Values estimated by a neural network for materials that may not exist:

ML-r2SCAN+rVV10 gives melt-quenched amorphous (SnO₂)₀.₅₄(WO₃)₀.₂₂₂(HfO₂)₀.₁₈(Al₂O₃)₀.₀₅₈ (remark: a learned potential made the glass) a formation energy of -2.31 eV/atom.
ML-DFT-r2SCAN predicts that Ta2VO7 [Pnna] has a shear modulus of 78 GPa.
ML-DFT-r2SCAN gives CoSn2 on GaN(10-10) an interface energy of 1.40 J/m².
an ML model of the study of a defect (r2SCAN, against HSE06's band edges, with one trapped carrier's self-interaction removed) gives the Li_Hg defect in ordered Hg₀.₂₅Zn₀.₇₅S [#31] (remark: further charges may be stable) a defect's formation energy in mid-gap, under the growth that favours it of -0.06 eV.
ML-r2SCAN+rVV10 with HSE06 band edges predicts that N on P's site in CdIn4P4Se [R3m] (in the growth that favours it most) (remark: further charges may be stable) has a formation energy with Fermi level in mid gap of 1.60 eV.
ML-DFT-r2SCAN gives the (101) surface of Ta2ReMg [P42/nbc] a work function of 3.89 eV.
ML-DFT-r2SCAN predicts that SrPa₂O₆ [#14] has a mean lattice thermal conductivity with one isotope of each element at 300 K by the Boltzmann equation in r2SCAN of 3.9 W/(m K).
ML-HSE06 + spin-orbit coupling gives the ZnSe/In₀.₁₂₅Al₀.₁₂₅Ga₀.₇₅As₀.₈₁₂₅Sb₀.₁₈₇₅ heterojunction, strained to Zn₀.₅Cd₀.₅Se (001) (remark: this method failed a lab check) an electron barrier from the first layer into the second of -0.20 eV.